Estimates, from a fitted model

Columns: ML-estimated Debye temperature Θ_D [K]; ML-estimated bulk modulus [GPa]; ML-estimated thermal conductivity [W/(m K)]; ML-estimated shear modulus [GPa]
Na3NbZn2O6: 455, 97, 1.5, 49.7
Fe0.92Ni0.08: 426, 148, 55, 70
YGaNi2: 313, 103, 18, 45.3
Pd(AlAu)2: 241, 142, 38, 43.0
CuRh: 359, 191, 59, 69
PtBr4: 126, 16.3, 1.4, 8.5
BiOs2Si2: 264, 157, 12, 74
FeBe13: 1030, 135, 45, 122
TaTe5Au: 160, 34.1, 1.0, 19.3
Ti1.45Fe1.55: 544, 183, 80, 106
Co7Ti3: 396, 187, 14, 65
BiFeNi: 209, 95, 11, 32.8
BaCuI4: 125, 17.4, 0.47, 8.4
MgPtSb: 261, 110, 48, 36.1
Ni2MnRh: 398, 170, 62, 82
CeTi2P2Ga: 395, 114, 2.8, 70
Cr0.19Co0.81: 519, 192, 35, 105
SrNi2Sb2: 233, 62, 22, 27.2
Sr4Fe3O8F: 413, 124, 3.8, 52
Cu0.1Rh0.9: 441, 242, 100, 125
SrMg2P2: 424, 55, 6.9, 42.2
CeHoAl3OsC5: 462, 164, 4.1, 98
LuP2Pd: 295, 122, 13, 56
La2Ti4Si5P6: 485, 113, 10, 74
Nd2PC: 316, 89, 4.9, 47.5
GdCuTe3Fe: 185, 41.5, 1.2, 22.2
C2/c V4Sm2Ti3Ir3: 271, 143, 7.4, 45.8
Sr7Ta4Cl2O15: 347, 90, 1.6, 45.3
W6Pd: 344, 314, 27, 132
Im-3 Co0.64Ir0.36N3: 452, 117, 16, 70
Mn2.83Sn1.17: 279, 63, 3.5, 39.1
NaSm(WO4)2: 325, 106, 2.5, 39.4